To the reader: each result here is what a machine-learned model estimates the named functional would give, not a calculation or measurement. Some random noise has been added.

Question: For SiGe (F-43m) with Br occupying one Si site sitting right next to an interstitial Co atom, what is the association energy (energy released on pairing, with all species neutral) in ML-predicted HSE06? Answer: 1.86 eV.
For the H_i defect trapped by a monovacancy with four Bi substituted in its first shell in Ge, ML-predicted HSE06 gives the interstitial binding energy (relative to the existing neutral cluster and a distant neutral interstitial, positive if bound) as 0.5 eV.
Property: binding energy (energy released when two neutral defects form a neutral pair); system: interstitial W as a nearest neighbour of W occupying one Si site in Si (Fd-3m); ML-predicted HSE06 value: 1.9 eV.
Method: ML-predicted HSE06; property: interstitial detachment energy (cost of moving the added interstitial far from the cluster, all species neutral); structure: an extra Zr atom between lattice sites attached to a vacancy with four Zn on neighbouring lattice sites in silicon; value: 1.93 eV.
Applied to the complex formed when W at an interstitial site joins a single MgV defect in Si (Fd-3m), ML-predicted HSE06 gives the trapping energy (energy released when the neutral cluster binds one more neutral interstitial) as about 2.8 eV.
System: silicon containing one Ni atom in an interstitial position attached to the NV complex; functional: ML-predicted HSE06; attachment energy (one extra neutral interstitial joining a neutral cluster, positive if bound): 3.19 eV.
The entry for silicon containing an interstitial Mo atom attached to a complex of one vacancy and two N on adjoining lattice sites records the ML-predicted HSE06 interstitial trapping energy (energy before capture minus energy after, neutral charge states throughout) as about 2.07 eV.
Next is an extra Hf atom between lattice sites attached to a dopant-vacancy complex of composition Ge3V in silicon, where ML-predicted HSE06 puts the trapping energy (energy released when the neutral cluster binds one more neutral interstitial) at 3.33 eV.
The entry for a vacancy whose nearest neighbours include one Be and two N in Si (remark: all defects neutral) records the ML-predicted HSE06 cumulative binding energy as 6.16 eV.
Density functional theory with ML-predicted HSE06 puts the full dissociation energy (cost of separating the cluster into a vacancy and individual dopants, all neutral) for a single S2CV defect in Ge (Fd-3m) at 4.7 eV.
For the 1NN complex of Ga on a host lattice site with a substitutional Nb atom in germanium, ML-predicted HSE06 gives the defect binding energy (pair and separate parts all uncharged, positive means bound) as 0.67 eV.
We consider Pd at an interstitial site with W at a site normally held by Ge as its nearest neighbour in germanium, for which the ML-predicted HSE06 pair binding energy (neutral charge states, negative if unbound) is 1.5 eV.
